Machine-learning estimates, not calculations

Ga(001) (Cmce)/PbI$_2$(0001) (P6$_3$mc) [4H polytype] by ML-estimated r2SCAN+rVV10 (remark: this method failed a lab check: work of separation) -> work of separation 0.33 J/m²
TaSi$_2$(0001) (P6$_4$22)/CuAl(10$\bar{1}$) (C2/m) by ML-estimated r2SCAN+rVV10 -> work of separation 3.16 J/m²
Bi$_2$Ru$_2$O$_7$(111) (Fd$\bar{3}$m)/ZnS(0001)A (P6$_3$mc) by ML-estimated r2SCAN+rVV10 (remark: this method failed a lab check: work of separation) -> work of separation 1.34 J/m²
Th(110) (Fm$\bar{3}$m)/Gd$_2$Ti$_2$O$_7$(110) (Fd$\bar{3}$m) by ML-estimated r2SCAN+rVV10 (remark: this method failed a lab check: work of separation) -> work of separation 2.52 J/m²
CuZn(110) coating on HfSi$_2$(101) by ML-estimated r2SCAN+rVV10 (remark: this method has passed no lab check, and failed one on pairs that react) -> work of separation 2.47 J/m²
Nb$_3$Pt(100) (Pm$\bar{3}$n)/Ca$_2$Si(011) (Pnma) by ML-estimated r2SCAN+rVV10 (remark: this method failed a lab check: work of separation) -> work of separation 2.3 J/m²
WSi$_2$(001) (I4/mmm)/NiSb(10$\bar{1}$0) (P6$_3$/mmc) by ML-estimated r2SCAN+rVV10 -> work of separation 1.63 J/m²
K$_2$Pt(110) (Fm$\bar{3}$m)/Mg$_2$Ge(110) (Fm$\bar{3}$m) by ML-estimated r2SCAN+rVV10 -> work of separation 1.03 J/m²
Li(111) (Im$\bar{3}$m)/HfB$_2$(0001) (P6/mmm) by ML-estimated r2SCAN+rVV10 -> work of separation 3.85 J/m²
Nb$_3$Ge(100) (Pm$\bar{3}$n)/MoP(10$\bar{1}$0) (P$\bar{6}$m2) by ML-estimated r2SCAN+rVV10 -> work of separation 3.6 J/m²
Fd-3m PrPt2(110) on R-3m Ti5Al2C3(0001) by ML-estimated r2SCAN+rVV10 -> work of separation 4.08 J/m²
SrPd$_5$(0001) (P6/mmm)/HfPdSn(100) (F$\bar{4}$3m) by ML-estimated r2SCAN+rVV10 (remark: this method failed a lab check: work of separation) -> work of separation 3.72 J/m²